{"compound": "monoclinic Zn2CuAsO6", "space_group": "#15", "method": "ML-r²SCAN+U", "remark": "without LO-TO splitting", "highest phonon wavenumber at q = 0 (without LO–TO splitting) [cm-1]": 739}
{"compound": "Na3Sr2TaO6", "space_group": "Fddd", "method": "ML-r2SCAN meta-GGA", "remark": "without LO-TO splitting", "highest phonon wavenumber at q = 0 (without LO–TO splitting) [cm-1]": 663}
{"compound": "monoclinic Hf6ScNb4Te4Se19", "space_group": "#13", "method": "ML-r2SCAN meta-GGA", "remark": "without LO-TO splitting", "highest phonon wavenumber at q = 0 (without LO–TO splitting) [cm-1]": 272}
{"compound": "monoclinic Li2CaGe2Te2S2", "space_group": "#9", "method": "ML-r²SCANh", "remark": "without LO-TO splitting", "highest phonon wavenumber at q = 0 (without LO–TO splitting) [cm-1]": 399}
{"compound": "cubic NaSr3SiS3", "space_group": "#217", "method": "ML-r²SCAN+rVV10", "remark": "without LO-TO splitting", "highest phonon wavenumber at q = 0 (without LO–TO splitting) [cm-1]": 367}
{"compound": "orthorhombic Ba3In", "space_group": "#63", "method": "ML-r2SCAN meta-GGA", "remark": "without LO-TO splitting", "highest phonon wavenumber at q = 0 (without LO–TO splitting) [cm-1]": 106}
{"compound": "orthorhombic Sc3SiSe2", "space_group": "#71", "method": "ML-r²SCAN+rVV10", "remark": "without LO-TO splitting", "highest phonon wavenumber at q = 0 (without LO–TO splitting) [cm-1]": 337}
{"compound": "cubic CdIr2Se4", "space_group": "#227", "method": "ML-r2SCAN meta-GGA", "remark": "without LO-TO splitting", "highest phonon wavenumber at q = 0 (without LO–TO splitting) [cm-1]": 249}
{"compound": "triclinic Fe2Te2SeS", "space_group": "#1", "method": "ML-r2SCAN meta-GGA", "remark": "without LO-TO splitting", "highest phonon wavenumber at q = 0 (without LO–TO splitting) [cm-1]": 335}
{"compound": "monoclinic TaTeS", "space_group": "#6", "method": "ML-r2SCAN meta-GGA", "remark": "without LO-TO splitting", "highest phonon wavenumber at q = 0 (without LO–TO splitting) [cm-1]": 346}
{"compound": "tetragonal VPdAs", "space_group": "#129", "method": "ML-r2SCAN meta-GGA", "remark": "without LO-TO splitting", "highest phonon wavenumber at q = 0 (without LO–TO splitting) [cm-1]": 291}
{"compound": "hexagonal BaNiP", "space_group": "#187", "method": "ML-r2SCAN meta-GGA", "remark": "without LO-TO splitting", "highest phonon wavenumber at q = 0 (without LO–TO splitting) [cm-1]": 305}
{"compound": "triclinic Mg3CrFe2O6", "space_group": "#2", "method": "ML-r²SCAN+U", "remark": "without LO-TO splitting", "highest phonon wavenumber at q = 0 (without LO–TO splitting) [cm-1]": 601}
{"compound": "glaserite-type K3TmV2O8", "method": "ML-r2SCAN meta-GGA", "remark": "without LO-TO splitting", "highest phonon wavenumber at q = 0 (without LO–TO splitting) [cm-1]": 970}
{"compound": "monoclinic CrBiO4F", "space_group": "#6", "method": "ML-r2SCAN meta-GGA", "remark": "without LO-TO splitting", "highest phonon wavenumber at q = 0 (without LO–TO splitting) [cm-1]": 992}
{"compound": "rhombohedral Sr4N2ClF", "space_group": "#166", "method": "ML-r2SCAN meta-GGA", "remark": "without LO-TO splitting", "highest phonon wavenumber at q = 0 (without LO–TO splitting) [cm-1]": 423}
{"compound": "triclinic GdBi4Fe5O15", "space_group": "#1", "method": "ML-r²SCAN+U", "remark": "without LO-TO splitting", "highest phonon wavenumber at q = 0 (without LO–TO splitting) [cm-1]": 687}
{"compound": "monoclinic Sr2Y2Gd2ZrTiO12", "space_group": "#7", "method": "ML-r2SCAN meta-GGA", "remark": "without LO-TO splitting", "highest phonon wavenumber at q = 0 (without LO–TO splitting) [cm-1]": 726}
{"compound": "tetragonal NiSOF2", "space_group": "#142", "method": "ML-r²SCAN+rVV10", "remark": "without LO-TO splitting", "highest phonon wavenumber at q = 0 (without LO–TO splitting) [cm-1]": 1101}
{"compound": "monoclinic Au5B2", "space_group": "#15", "method": "ML-r2SCAN meta-GGA", "remark": "without LO-TO splitting", "highest phonon wavenumber at q = 0 (without LO–TO splitting) [cm-1]": 625}
{"compound": "RbHo2CdAg3Te6", "space_group": "Cmcm", "method": "ML-r²SCAN+rVV10", "remark": "without LO-TO splitting", "highest phonon wavenumber at q = 0 (without LO–TO splitting) [cm-1]": 161}
{"compound": "ScCuIn", "space_group": "P-62m", "method": "ML-r2SCAN meta-GGA", "remark": "without LO-TO splitting", "highest phonon wavenumber at q = 0 (without LO–TO splitting) [cm-1]": 229}
{"compound": "tetragonal BeSnAs2", "space_group": "#122", "method": "ML-r2SCAN meta-GGA", "remark": "without LO-TO splitting", "highest phonon wavenumber at q = 0 (without LO–TO splitting) [cm-1]": 531}
{"compound": "NaSbO3", "space_group": "P6322", "method": "ML-r2SCAN meta-GGA", "remark": "without LO-TO splitting", "highest phonon wavenumber at q = 0 (without LO–TO splitting) [cm-1]": 710}